AgCr3Mn4O12 [Im-3] by ML-r²SCAN+U -> ρ_calc 5.76 g/cc
magnesium selenide [P42/mmc] by ML-DFT-r2SCAN -> ρ_calc 3.04 g/cc
Ru2TaAl [Fm-3m] by ML-r²SCANh -> ρ_calc 11.8 g/cc
C10H12Br6N4O [Fdd2] by ML-r²SCAN+rVV10 -> ρ_calc 2.55 g/cc
ZnRuSr3 [C2/m] by ML-DFT-r2SCAN -> ρ_calc 3.97 g/cc
Nb2Zr2Tb6Si3Ge5 [Amm2] by ML-DFT-r2SCAN -> ρ_calc 7.89 g/cc
Hg3MoTi2 [Cmmm] by ML-DFT-r2SCAN -> ρ_calc 11.8 g/cc
NpNF [R-3m] by ML-DFT-r2SCAN -> ρ_calc 10.5 g/cc